ML-DFT-r2SCAN predicts that Ca3As2Se2S4 (P2/c) has a mean lattice thermal conductivity with one isotope of each element at 300 K by the Boltzmann equation in r2SCAN of 1.86 W/(m K).